In place of calculations or measurements, all entries below give a machine-learned model's estimate of what the named method would yield. Some random noise has been added.

For the ZrGe/Ge(110) interface with an interstitial Fe atom (remark: an idealized interface), ML-r2SCAN gives the segregation energy (minimum dopant energy over interface sites minus its energy within the semiconductor) as -2.8 eV.
For an interface holding 8.2e14 atoms/cm² of N between Ce(111) and C54-type TiSi2(111) (remark: this method has passed no lab check, and failed one on pairs that react), the work of separation (relaxed separated slabs minus the joined interface, per unit area, with the impurity on its preferred side) at the ML-r2SCAN+rVV10 level of theory is about 1.3 J/m2.
Our ML-r2SCAN estimate of the bulk-to-interface segregation energy for an interface between V (bcc) and Si(110) containing one Ti atom in an interstitial position (remark: an idealized interface) is -2.22 eV.
For the nearest-neighbour pair of a single Ti vacancy and Fe on the Ti sublattice in rutile TiO2, ML-HSE06 gives the neutral-pair binding energy (positive when the pair is more stable than its separate neutral parts) as about 0.8 eV.
For a system consisting of a single Ag interstitial at the interface that SiGe(110) forms with SrSi (remark: an idealized interface), the ML-r2SCAN segregation energy (negative when the best interface site is more stable than a site inside the semiconductor) is about -2.9 eV.
We consider a pair of adjacent defects in tetragonal SrTiO3 comprising Al substituting for Sr and Cr on the Sr sublattice, for which the ML-HSE06 binding energy (drop in energy from two distant neutral defects to one neutral pair) is about 0.2 eV.
The table lists the ML-HSE06 binding energy of the added interstitial for the defect in Ge made by adding the Hf_i defect to a vacancy with one Se on neighbouring lattice sites (remark: all defects neutral) as about 3.0 eV.
Method: ML-r2SCAN+rVV10; property: film-substrate work of separation (including relaxation, with the impurity remaining on the surface where it is more stable); structure: an interface holding 6.9e14 B atoms per square centimetre between Pd(001) and lithiophosphate-type Li3PO4(010) (remark: this method failed a lab check: a work of adhesion's change between two substrates); value: 0.9 J/m2.
For an interface holding 2.9 atoms of Cl per square nanometre between RuAl(110) and Re-ended ReB2(0001) (rhenium diboride structure) (remark: not checked against measurements), we find the ML-r2SCAN work of separation (relaxed separated slabs minus the joined interface, per unit area, with the impurity on its preferred side) to be about 1.5 J/m².
For the neutral-interstitial binding energy of an interstitial S atom trapped by a cluster of one Be substituted next to a vacancy in Ge (Fd-3m), ML-HSE06 yields 4.29 eV.
The table lists the ML-HSE06 binding energy for a complex of the Mn_i defect and the Si-on-O substitution at nearest-neighbour separation in rutile SnO2 (remark: all defects neutral) as 1.13 eV.
Property: association energy (energy released on pairing, with all species neutral); system: the Pd_i defect with a single Hf interstitial as its nearest neighbour in SiO2; ML-HSE06 value: 2.7 eV.
Method: ML-HSE06; property: pair binding energy (energy of the isolated neutral defects minus that of the neutral pair); structure: a complex of the Au_Si substitutional defect and Sc at a site normally held by Ge at nearest-neighbour separation in SiGe; value: about 1.4 eV.
Density functional theory with ML-HSE06 puts the pair binding energy (neutral charge states, negative if unbound) for Fe at a site normally held by Ge next to interstitial O in SiGe at 0.36 eV.
